Q: What does ML-r2SCAN + spin-orbit coupling give for triclinic C$_{14}$H$_{18}$Br$_{2}$Ba$_{2}$Cu in P-1?
A: The linear spin-splitting coefficient of the conduction band is 0.0000 eV Å.

Q: What does ML-r2SCAN + spin-orbit coupling give for NaTlCl4 in P21/c?
A: The linear spin-splitting coefficient of the conduction band is 0.0000 eV Å.

Q: What does ML-r2SCAN + spin-orbit coupling give for monoclinic Tl$_{3}$VCl$_{6}$ in P2$_{1}$/c?
A: The linear spin-splitting coefficient of the conduction band is 0.0000 eV Å.

Q: What does ML-r2SCAN + spin-orbit coupling give for CsCaCuH4 in P21/m?
A: The linear spin-splitting coefficient of the conduction band is 0.0000 eV Å.